Estimates, from a fitted model

ML-estimated linear thermal expansivity [10⁻⁶/K]:
WS4O15, 23.9
Ca0.86Ba0.14Al2Si2O8, 5.6
FeCoCuCr (Fm-3m), 13.3
Nd3AlO6 (Cmc21), 9.4
RbCaBr3, 33.7
ZnHo2O4, 8.1
NaNdGeO4, 11.3
PbTi0.89V0.11O3, 6.2
MgCoGeO4, 9.0
I2O7, 28.8
Lu0.3Nd0.7, 12.3
CsTa(PO4)2, 12.6
Mn0.36Fe0.64CO3, 11.5
Si5OsSn2, 9.2
F2AlC, 15.1
MnH2SeO5, 18.1